Machine-learning estimates, not calculations

1. RbI(110)/MgI2(0001) stack: ML-r²SCAN+rVV10 W_sep 0.2 J/m2